Estimated by a model fitted to DFT

compound & system & method & binding energy of the complex ((Be$_{Al}$-N$_{O}$)$^{2-}$ formed from Be$_{Al}^{1-}$ + N$_{O}^{1-}$, energy cost of separating the pair) [eV] \\
\hline
corundum (aluminum(III) oxide) & complex formed by a nitrogen atom occupying an oxygen lattice site and a beryllium atom occupying an aluminum lattice site & ML-predicted HSE06 & -0.74 \\